Predictions of a model fitted to DFT for known or invented materials (not first-principles results).

[ML-r2SCAN+rVV10] CoAl2Se4 (space group I-4), (001) surface: ionization potential = 6.0 eV
[ML-r2SCAN with hybrid band edges] amorphous SiO1.71N0.19 on top of AlGaAs2 (remark: a learned potential made the glass; this method failed a lab check): conduction-band offset ΔEc (insulator minus the semiconductor) = 2.8 eV